Machine-learning estimates, not calculations

hexagonal Ru2B3(10-12) on an orthorhombic PdSi(101) substrate by ML-estimated r2SCAN+rVV10 → work of separation (WoS) 3.17 J m⁻²
monoclinic CuAl(001) on a tetragonal AuBr(001) substrate by ML-estimated r2SCAN+rVV10 (remark: this method failed a lab check: work of separation) → work of separation (WoS) 0.68 J m⁻²
cubic Na(111) on a tetragonal Nb5Ge3(101) substrate by ML-estimated r2SCAN+rVV10 → work of separation (WoS) 1.33 J m⁻²
Pt(001) bonded to wurtzite-structured AlN(11−20) by ML-estimated r2SCAN+rVV10 (remark: this method failed its lab check) → interfacial cleavage energy 2.77 J m⁻²
cubic BN(100) on an orthorhombic Sr2GeSe4(010) substrate by ML-estimated r2SCAN+rVV10 → work of separation (WoS) 1.05 J m⁻²
hexagonal V2AlC(0001) on a hexagonal Nb5N6(10-12) substrate by ML-estimated r2SCAN+rVV10 → work of separation (WoS) 3.75 J m⁻²
hexagonal Ta2AlC(0001) on a hexagonal Nb3S4(10-10) substrate by ML-estimated r2SCAN+rVV10 → work of separation (WoS) 2.69 J m⁻²
cubic LaSe(100) on a hexagonal Tl(10-10) substrate by ML-estimated r2SCAN+rVV10 → work of separation (WoS) 0.86 J m⁻²
tetragonal NbAs(001) on a rhombohedral Ti2O3(0001) substrate by ML-estimated r2SCAN+rVV10 → work of separation (WoS) 2.37 J m⁻²
cubic V3Sn(100) on an orthorhombic SrY2O4(001) substrate by ML-estimated r2SCAN+rVV10 (remark: this method failed a lab check: work of separation) → work of separation (WoS) 1.76 J m⁻²
cubic ZnSe(111)A on a cubic SrF2(111) substrate by ML-estimated r2SCAN+rVV10 → work of separation (WoS) 0.63 J m⁻²
hexagonal Tc(10-10) on a cubic MgAg(100) substrate by ML-estimated r2SCAN+rVV10 → work of separation (WoS) 2.82 J m⁻²